Surrogate-model predictions for possibly hypothetical materials (not calculations):

ML-r²SCAN predicts that a neutral ruthenium vacancy defect in CrRu3Ir12 in #123 (ruthenium chemical potential at its upper limit) has an E_form of 2.13 eV.
ML-r²SCAN predicts that amorphous Ga52In27Sn21 oxide (remark: a learned potential made the glass) has an ε_s of 13.6.
ML-r²SCAN+rVV10 gives GdTeBr in #59 an effective mass of holes of 0.57 m_e.
ML-r²SCAN on a learned potential's paths gives oxygen vacancy hopping in Ba5MgNb4O16 in #8 (ion charge: -2, path: the easiest) an E_mig of 0.79 eV.
ML-r²SCAN+rVV10 with HSE06 band edges gives Pnma Ca2Ge (011) with a P63/mmc NiAs (10-10) overlayer (remark: this method failed a lab check) an electron Schottky barrier of 0.67 eV.
ML-r²SCAN gives HfWNi6 in #25 a shear modulus of 87 GPa.
ML-r²SCAN+rVV10 predicts that Al and S on each other's sites in AuAl5S8 in F-43m (charge: 0) has a formation energy of a close antisite pair of 6.03 eV.
ML-HSE gives BiAgO2 in #13 an enthalpy of formation of -0.70 eV/atom.
ML-r²SCAN+rVV10 predicts that bilayer Nb3SiTe6 (remark: this method failed a lab check) has a reversible work of separation per unit interface area of 0.360 J/m².
ML-r²SCAN predicts that ScRh3SiB in #63 has a plasma energy ħω_p of 3.16 eV.
ML-HSE06 on a learned potential's paths gives Cd migration by the vacancy mechanism in CdIn2SnO6 in R3 (charge: 2, path: the easiest) an E_mig of 2.51 eV.
ML-r²SCAN gives a (01-15)-oriented surface of ScNaO2 in #166 (from the bulk band edges) an ionization potential of 5.02 eV.
an ML model of the study of a defect (r²SCAN, against HSE06's band edges) gives a sulfur vacancy defect in LiSbS2 in #15 (remark: further charges may be stable) an E_form (mid-gap Fermi level, growth conditions favoring the defect) of 0.94 eV.
ML-r²SCAN gives HgSc2SiO6 in #2 a low-frequency dielectric constant of 13.2.
ML-r²SCAN predicts that Ti4MnInGa2 in #47 has a shear modulus of 54 GPa.
ML-HSE predicts that cobalt at the mercury position in Hg4BeSe5 in #82 (remark: further charges may be stable) has an ε(1-/0) − E_v of 1.04 eV.
ML-r²SCAN+rVV10 predicts that Cs2Sr3Br8 in #12 has an effective mass of holes of 8.6 m_e.
ML-r²SCAN+rVV10 predicts that the (01-15) surface of Ra2LaS2 in R-3m has an electron work function of 2.23 eV.
ML-r²SCAN predicts that MnCo2NiP2 in #26 has a bulk modulus of 191 GPa.
ML-r²SCAN+rVV10 gives amorphous Si37.1Mg1.5O32.5N28.8 (remark: a learned potential made the glass) an energy of formation of -1.96 eV/atom.
an ML model of a dielectric-dependent hybrid + spin-orbit coupling gives a β-Ga1.75In0.25O3/β-AlGa0.75In0.25O3 heterostructure, (001) orientation, at the in-plane lattice constant of β-Al0.75Ga1.25O3 (remark: this method failed a lab check) a conduction-band edge of the second layer above that of the first layer of 0.73 eV.
an ML model of the study of a defect (r²SCAN, against HSE06's band edges) gives Na on In's site in In4Sn3O12 in P-1 (remark: further charges may be stable) an E_form (mid-gap Fermi level, growth conditions favoring the defect) of 3.20 eV.
ML-r²SCAN predicts that a (01-15)-oriented surface of PbThN2 in #166 (from the bulk band edges) has an ionization potential of 3.62 eV.
ML-r²SCAN+rVV10 predicts that Fm-3m PbF2(110) on I-42m Cu2CdGeSe4(001) (remark: this method failed a lab check) has a work of separation (WoS) of 0.41 J/m².